Surrogate-model predictions

Calculations on Mo diffusing interstitially in bixbyite Sc$_{2}$O$_{3}$ [Ia$\bar{3}$] (q = +6) with ML-predicted HSE06 yield a migration barrier of 2.24 eV.